# Properties predicted by machine learning for real and hypothetical materials (not first-principles results)

amorphous Y65Al25Ta10 oxide was studied in an ML model of a learned potential, where its dens. equals 5.07 g/cm3.
Within ML-r2SCAN+rVV10 with HSE06 band edges, the AgAlO2 (11-20) (P63/mmc)/RaF2 (110) (Fm-3m) heterointerface is found to have a barrier height for holes going from AgAlO2 to RaF2 of 3.60 eV.
a Zr5Ag3(10-12) slab (space group P63/mcm) was studied in ML-r2SCAN+rVV10, where its work function Φ equals 3.91 eV.
VCuMoF11 (space group P3) was studied in ML-r2SCAN+U, where its formation energy equals -2.62 eV per atom.
Within ML-r2SCAN+U, Cu2Mn2O7 (space group C2/c) is found to have an average electron effective mass of 3.2 mₑ.
Na6Li3Hf9Mn2Cu (space group R3m) was studied in ML-r²SCAN, where its shear modulus of elasticity equals 16.1 GPa.
Y2Os3MgSi4 (space group P-4m2) was studied in ML-r²SCAN, where its formation energy equals -0.63 eV per atom.
Na2Ta2WS6 (space group C2/m) was studied in ML-HSE, where its electronic contribution to the dielectric constant equals 9.3.
Within ML-HSE06+SOC, the In0.125Al0.875As0.5625Sb0.4375–InxAl1−xAs (x = 0.1875) heterointerface on InP(001) (remark: this method failed a lab check) is found to have a barrier height for holes going from In0.125Al0.875As0.5625Sb0.4375 to In0.1875Al0.8125As of 0.37 eV.
Within ML-r²SCAN, crystalline MoZrN2 on amorphous HfO2 (remark: a learned potential made the glass; this method failed a lab check) is found to have an effective gate work function φm,eff of 3.62 eV.
Ti5NiRh4 (space group P4/mmm) was studied in ML-r²SCAN, where its formation energy equals -0.70 eV per atom.
Cd3MnS4 (space group P-43m) was studied in ML-HSE, where its predicted Eg equals 2.36 eV.